Surrogate-model predictions

Q: What does ML-r2SCAN meta-GGA give for In migration by the vacancy mechanism in Mo [Im-3m] (bcc, on Mo's site, paired with a vacancy of Mo)?
A: The migration barrier is 1.7 eV.

Q: What does estimated r2SCAN meta-GGA give for S migration by the interstitial mechanism in GaP [F-43m] (zinc-blende, charge +1)?
A: The migration barrier is 1.18 eV.

Q: What does ML-predicted r2SCAN meta-GGA give for Hf(i) migration in β-silicon nitride [P6_3/m] (q=0)?
A: The migration barrier is 0.64 eV.

Q: What does ML-predicted HSE06 hybrid DFT give for Pd(i) migration in rutile tin dioxide [P4_2/mnm] (q=+1)?
A: The migration barrier is 0.38 eV.

Task: estimate the surrogate HSE06 hybrid DFT result for W(i) migration in tetragonal tin monoxide [P4/nmm] (q=+6).
Answer: migration barrier 1.64 eV

Task: estimate the ML-estimated r2SCAN meta-GGA result for Se(i) migration in aluminum nitride (q=-2).
Answer: migration barrier 1.48 eV

Task: estimate the ML-estimated r2SCAN meta-GGA result for Te(i) migration in orthorhombic yttrium fluoride [Pnma] (q=0).
Answer: migration barrier 0.68 eV

Q: What does estimated r2SCAN meta-GGA give for Au(i) migration in zircon-type hafnium silicate [I4_1/amd] (q=+2)?
A: The migration barrier is 0.51 eV.

Task: estimate the ML-predicted r2SCAN meta-GGA result for Ca migration by the vacancy mechanism in Pt [Fm-3m] (fcc, on Pt's site, paired with a vacancy of Pt).
Answer: migration barrier 1.75 eV

Q: What does ML-predicted r2SCAN meta-GGA give for vacancy-mediated Y diffusion on the Zn sublattice in zinc telluride (q=-1)?
A: The migration barrier is 1.48 eV.

Q: What does estimated r2SCAN meta-GGA give for Pd(i) migration in bixbyite scandium oxide [Ia-3] (q=+2)?
A: The migration barrier is 1.95 eV.

Q: What does ML-estimated r2SCAN meta-GGA give for As(i) migration in polar orthorhombic hafnium oxide [Pca2_1] (q=+1)?
A: The migration barrier is 1.41 eV.